Formula, Symmetry, Case, Functional, Remark, Result
crystalline Cu3ZrN4 on amorphous SiO2, -, -, ML-r²SCAN, a learned potential made the glass, unrelaxed work of separation 0.99 J/m²
SrAgCuSiTe4, "P31, #144", temperature: 300, ML-r²SCAN+rVV10, -, mean lattice thermal conductivity with one isotope of each element at 300 K by the Boltzmann equation in r2SCAN 0.53 W/(m K)
(102) MnCoIr4Ga2 surface, "P4/mmm, #123", -, ML-r²SCAN, -, adsorption energy of CO by r2SCAN -2.32 eV
Ca2Pt3O8(0001) [R-3m] deposited on AlN(10-10) [P63mc], -, -, ML-r²SCAN+rVV10, this method failed a lab check, work of separation 1.87 J/m²
Sm2RuIr3, "P63/mmc, #194", -, ML-r²SCAN, -, phonon-limited resistivity at 300 K 58 μΩ cm
amorphous Te50S50, -, -, ML-r²SCAN with HSE06's shift, a learned potential made the glass; this method failed a lab check, predicted Tauc gap 0.83 eV
YN(100) [Fm-3m] deposited on MgAg(100) [Pm-3m], -, -, ML-r²SCAN+rVV10, this method failed a lab check, work of separation 1.31 J/m²
CuRh(SO4)2, C2/m, -, ML-GGA-PBEsol, -, predicted band gap 0.24 eV
Cu(111)–rhombohedral oxyfluoride-type YOF(0001) interface, -, -, ML-r²SCAN+rVV10 with HSE06 band edges, -, electron barrier 3.34 eV
Hf8Ge2Si3S3, "P-3m1, #164", -, ML-r²SCAN, -, plasma frequency 3.04 eV
YGaS3, "Ama2, #40", -, ML-G0W0 with spin-orbit coupling, -, predicted band gap 3.66 eV
cadmium telluride (CdTe), "P63mc, #186", H interstitial, "an ML model of the study of a defect (r²SCAN, against HSE06's band edges)", further charges may be stable, "defect's formation energy in mid-gap, under the growth that favours it 1.97 eV"
(102) ZrSbP surface, "Pnma, #62", -, ML-r²SCAN, -, surface energy 0.85 J/m2
(C4H4N2)(C2Br2F4), P-1, -, ML-r²SCAN+rVV10, -, predicted band gap 4.05 eV
Sr0.5Pb0.5SnO3/LaGaO3 heterostructure (substrate: PbZr0.5Ge0.5O3(001)), -, -, an ML model of a dielectric-dependent hybrid + SOC, this method failed a lab check, electron barrier from the first layer into the second 1.66 eV
Ta6Mo, R-3, (32-51) surface, ML-GGA-PBEsol, -, surface energy 2.89 J/m2
Sc4GaGe3Mo2N5, "Cc, #9", -, ML-r²SCAN+rVV10, -, energy of formation -1.16 eV/atom
Na3GeH7, C2/m, -, ML-r²SCAN, -, mean electron mass 0.53 m_e
BaLa2ZnO5, I4/mcm, "Li on Zn's site, in the growth that favours it most", ML-r²SCAN with HSE06 band edges, further charges may be stable, formation energy with Fermi level in mid gap -0.84 eV
(11-3) Tl3Sr2US6 surface, "C2/m, #12", -, ML-r²SCAN, -, surface energy 0.33 J/m2
Ni3Pd4Pt2, "I23, #197", -, ML-r²SCAN, -, energy of formation -0.02 eV/atom
h-BN monolayer contacted by As(0001), -, -, ML-r²SCAN+rVV10 with HSE06 band edges, this method failed a lab check, electron barrier 3.28 eV
(100) Pt5AgSi surface, "P4/mmm, #123", -, ML-r²SCAN, -, surface energy 1.74 J/m2
RbGeF5, "C2/c, #15", -, ML-HSE, -, predicted band gap 7.96 eV